{"compound": "GaSb(110)/Hf₃Ge₂ interface", "method": "ML-r2SCAN meta-GGA", "energy per unit interface area [J/m^2]": 0.84}
{"compound": "monoclinic Cu₃V₂Mg₄O₁₂(110) surface", "space_group": "No. 12", "method": "ML-r2SCAN meta-GGA", "IP [eV]": 5.78}
{"compound": "3C-SiC(001)/CuGa₂ interface", "method": "ML-r²SCAN with HSE06 band edges", "remark": "this method failed a lab check", "electron injection barrier [eV]": 0.46}
{"compound": "hexagonal Ag₅Ba", "space_group": "No. 191", "system": "Agᵢ migration, path: the easiest", "method": "ML-r²SCAN on a learned potential's paths", "migration barrier [eV]": 0.16}
{"compound": "CaMg4Pb4I6Br12", "space_group": "R3", "method": "ML-r²SCAN+rVV10", "remark": "without LO-TO splitting", "highest Γ-point phonon frequency [1/cm]": 264}
{"compound": "orthorhombic CoBiBa₂O₅", "space_group": "No. 36", "method": "ML-r²SCAN+U and HSE06", "static k value": 21.7}
{"compound": "amorphous Be₂Y₂O₅ in contact with Ge", "method": "ML-r²SCAN with hybrid band edges", "remark": "a learned potential made the glass; this method failed a lab check", "conduction band offset (Be₂Y₂O₅ minus Ge) [eV]": 3.12}
{"compound": "a-Ta₀.₅₁In₀.₃₆Y₀.₁₃O₂.₀₁", "method": "ML-r²SCAN+rVV10", "remark": "a learned potential made the glass", "Young's modulus [GPa]": 102}
{"compound": "RbHgF₃(110)/InNbO₄(110), lattice match 2", "method": "ML-r²SCAN+rVV10", "remark": "this method failed a lab check", "separation work [J/m^2]": 1.27}
{"compound": "tetragonal ZnSr₂SeO₆", "space_group": "No. 87", "method": "ML-HSE06 hybrid DFT", "predicted Eg [eV]": 2.58}
{"compound": "BiAsSe3", "space_group": "P3m1", "system": "(0001) surface", "method": "ML-r²SCAN+rVV10", "surface energy σ [J/m^2]": 0.15}
{"compound": "hexagonal AlIn₅S₉", "space_group": "No. 185", "method": "ML-HSE06 hybrid DFT", "predicted Eg [eV]": 1.98}